Estimates for ideal, clean interfaces

surrogate r²SCAN+rVV10 run on P4/mbm V₃B₂(100) on top of C2/m Nb₆C₅(111̄) finished: work of separation = 4.73 J/m2
surrogate r²SCAN+rVV10 run on Ag(111)/rutile-structured GeO₂(100) stack (remark: this method failed a lab check: a work of adhesion's change between two substrates) finished: work of separation = 0.63 J/m2
surrogate r²SCAN+rVV10 run on Fd3̄m SrPd₂(100) on top of Pnma SrHfO₃(010) (remark: this method failed a lab check: work of separation) finished: work of separation = 1.48 J/m2
surrogate r²SCAN+rVV10 run on I4/mcm CuAl2(101) on Fm-3m Au(100) finished: work of separation = 2.9 J/m2
surrogate r²SCAN+rVV10 run on Imma BaAg2(011) on P63/mmc MoSe2(0001) (remark: this method failed a lab check: work of separation) finished: work of separation = 0.77 J/m2
surrogate r²SCAN+rVV10 run on CoAl(110)/OsB₂(210) stack (remark: this method has passed no lab check, and failed one on pairs that react) finished: work of separation = 3.57 J/m2
surrogate r²SCAN+rVV10 run on I4/mmm TaNi₂(112) on top of P4/mmm TiAlN₂(001) [rock salt (100)] finished: work of separation = 3.84 J/m2
surrogate r²SCAN+rVV10 run on Pm3̄n Cr₃Si(110) on top of Fm3̄m SnF₃(110) (remark: this method failed a lab check: work of separation) finished: work of separation = 2.75 J/m2
surrogate r²SCAN+rVV10 run on Fm3̄m Au(111) on top of F4̄3m TmNiSb(110) (remark: this method failed a lab check: work of separation) finished: work of separation = 2.16 J/m2
surrogate r²SCAN+rVV10 run on Fm-3m Mg2Si(110) on I-42d CuInS2(110) finished: work of separation = 1.18 J/m2
surrogate r²SCAN+rVV10 run on R-3m RbLaSe2(0001) on C2/m Ga4GeO8(20-1) finished: work of separation = 0.49 J/m2
surrogate r²SCAN+rVV10 run on I4/mmm NbPd3(101) on Fm-3m CaO(100) (remark: this method failed a lab check: work of separation) finished: work of separation = 1.68 J/m2